Compound	Theory	Remark	Static relative permittivity
a-H₂₇N₁₁Si₆₂ (2.211 g/cc)	ML-r²SCAN	a learned potential made the glass	12.6